Ba3Mg2O8 in P21/m
functional: ML-r2SCAN+U shifted to the HSE06 gap
refractive index along the c axis at 589 nm: 1.83

Rb2TaI2Br4 in I4/mmm, #139
functional: ML-r2SCAN+rVV10 shifted to the HSE06 gap
refractive index along the c axis at 589 nm: 2.05

InGeS3 in P-31m
functional: ML-r2SCAN+rVV10 shifted to the HSE06 gap
refractive index along the c axis at 589 nm: 2.66

Ca3Co2O8 in R-3m
functional: ML-r2SCAN+U shifted to the HSE06 gap
refractive index along the c axis at 589 nm: 2.66

BaY2S4 in Pnma, #62
functional: ML-r2SCAN shifted to the HSE06 gap
refractive index along the c axis at 589 nm: 2.44

Sc2Zn4Te2Se2S3 in I-42m
functional: ML-r2SCAN+rVV10 shifted to the HSE06 gap
refractive index along the c axis at 589 nm: 2.79

Y2In3BiSe7S in P3m1, #156
functional: ML-r2SCAN shifted to the HSE06 gap
refractive index along the c axis at 589 nm: 3.31

SbAlO3 in R3m, #160
functional: ML-r2SCAN shifted to the HSE06 gap + spin-orbit coupling
refractive index along the c axis at 589 nm: 2.06

Y2Zn2O5 in C2/m, #12
functional: ML-r2SCAN+U shifted to the HSE06 gap
refractive index along the c axis at 589 nm: 1.95

Na3MnCl5 in I4/mcm, #140
functional: ML-r2SCAN+U+rVV10 shifted to the HSE06 gap
refractive index along the c axis at 589 nm: 1.67

K4Y3ScS8 in R-3m, #166
functional: ML-r2SCAN+rVV10 shifted to the HSE06 gap
refractive index along the c axis at 589 nm: 2.17

CoCuH20C18N4O4 in P-1, #2
functional: ML-r2SCAN+rVV10 shifted to the HSE06 gap
refractive index along the c axis at 589 nm: 1.77

ZnI2Br4 in I-42m
functional: ML-r2SCAN+rVV10 shifted to the HSE06 gap
refractive index along the c axis at 589 nm: 2.63

KRb3Lu4Po2Se6 in P-1, #2
functional: ML-r2SCAN shifted to the HSE06 gap + spin-orbit coupling
refractive index along the c axis at 589 nm: 2.65

Rb3MgSi4 in Pmmn, #59
functional: ML-r2SCAN shifted to the HSE06 gap
refractive index along the c axis at 589 nm: 3.50

KNa7Ta8O24 in Amm2, #38
functional: ML-r2SCAN shifted to the HSE06 gap
refractive index along the c axis at 589 nm: 2.08